Estimated by a model fitted to DFT

Q: What does ML-r²SCAN+rVV10 give for tetragonal CuAlSe₂(110) on a monoclinic Ga₂Se₃(010) substrate?
A: The interfacial work of separation is 1.21 J/m2.

Task: estimate the ML-r²SCAN+rVV10 result for bcc Cs(110) on a tetragonal CuGaS₂(110) substrate (remark: this method failed a lab check: work of separation).
Answer: interfacial work of separation 0.93 J/m2